silver(I) tellurite in C2/m / ML-r2SCAN+rVV10 / predicted least direct gap 2.2 eV
ClFH8P15S2 in P-1 / ML-HSE / predicted least direct gap 2.7 eV
Cl2H14N12 in P2_1/c / ML-r2SCAN+rVV10 / predicted least direct gap 5.5 eV
NaYCu2O4 in I4/mmm / ML-r2SCAN+U / predicted least direct gap 1.6 eV